{"compound": "TaRhSi2P2", "space_group": "P4mm", "method": "ML-r2SCAN meta-GGA", "R at the reflectance dip [%]": 42.2}